Learned estimates of DFT results for materials that may not exist (not simulated directly):

crystal; symmetry; system; functional; remark; electron affinity [eV]
(100) B2O6W surface; P-1; from the bulk band edges; ML-hybrid DFT (HSE06); -; 5.5
(001) B6NiSi surface; Cmce; from the bulk band edges; ML-hybrid DFT (HSE06); -; 4.1
(0001) ordered BSe0.5S0.5 surface; P3m1; from the bulk band edges; ML-hybrid DFT (HSE06); -; 2.9
(100) P25Ti2V3 surface; P43; from the bulk band edges; ML-hybrid DFT (HSE06); -; 4.4
(100) ClP3Sr2 surface; C2/c; from the bulk band edges; ML-DFT (r2SCAN); -; 2.7
(001) Ba2GeSe2Te2 surface; P21/m; from the bulk band edges; ML-hybrid DFT (HSE06); -; 2.5
SrGe2; Pnma; (101) surface, from the bulk band edges; ML-hybrid DFT (HSE06); -; 3.1
(010) Br4Re surface; Pbca; from the bulk band edges; ML-hybrid DFT (HSE06); -; 4.9
Pr2Zr2O7; Pnma; (001) surface, from the bulk band edges; ML-hybrid DFT (HSE06); 4f levels left out; 1.3
(100) MgS3Zn2 surface; Cmc21; from the bulk band edges; ML-hybrid DFT (HSE06); -; 3.2
B8H10Rb2N2Zn; C2/c; (221) surface, from the bulk band edges; ML-hybrid DFT (HSE06); -; 0.6
(100) BiO3Sc surface; Pcca; from the bulk band edges; ML-hybrid DFT (HSE06); -; 2.5
CeO2; Fm-3m; (110) surface, from the bulk band edges; ML-DFT (r2SCAN); -; 3.3
(10-2) SbSc3Te6 surface; P21/m; from the bulk band edges; ML-r2SCAN+rVV10; -; 4.5
(130) As3KSi3 surface; Pbam; from the bulk band edges; ML-DFT (r2SCAN); -; 2.8
(110) Al6CaCd2O12 surface; I4/mmm; from the bulk band edges; ML-DFT (r2SCAN); -; 2.8
ScMoN3; R3c; (02-21) surface, from the bulk band edges; ML-DFT (r2SCAN); -; 4.3
(001) ClO3SmTi surface; C2/m; from the bulk band edges; ML-DFT (r2SCAN); 4f levels left out; 3.8
(010) La4Mo4O22V5 surface; C2/m; from the bulk band edges; ML-r2SCAN+U; -; 3.6
(11-20) ordered ZnTe0.8Se0.2 surface; P3m1; from the bulk band edges; ML-r2SCAN+rVV10; -; 4.1
(100) AsN3Zn2 surface; Cmc21; from the bulk band edges; ML-hybrid DFT (HSE06); -; 3.3
(1-20) MgO7P2Sn surface; P-1; from the bulk band edges; ML-hybrid DFT (HSE06); -; 2.6
(001) AlGaMgO4 surface; Imma; from the bulk band edges; ML-hybrid DFT (HSE06); -; 2.6
P2O5; Fdd2; (110) surface, from the bulk band edges; ML-hybrid DFT (HSE06); -; 4.3
(10-13) MgO9Sr3Ta2 surface; P-3m1; from the bulk band edges; ML-DFT (r2SCAN); -; 2.0
(100) CaGe2O7Zr surface; C2; from the bulk band edges; ML-hybrid DFT (HSE06); -; 3.6
Cu3Mn2O8; P-1; (10-2) surface, from the bulk band edges; ML-hybrid DFT (HSE06); -; 5.4
(010) H2O2PRb surface; C2/c; from the bulk band edges; ML-DFT (r2SCAN); -; 0.3
(11-3) Bi2IrO6Zn surface; P21/c; from the bulk band edges; ML-DFT (r2SCAN); -; 4.7
SrSmLuO4; P-4m2; (100) surface, from the bulk band edges; ML-DFT (r2SCAN); 4f levels left out; 0.4
(10-1) Bi4O17V2W2 surface; P1; from the bulk band edges; ML-hybrid DFT (HSE06); -; 4.2
Cd2ZnSe3; Imm2; (100) surface, from the bulk band edges; ML-hybrid DFT (HSE06); -; 4.5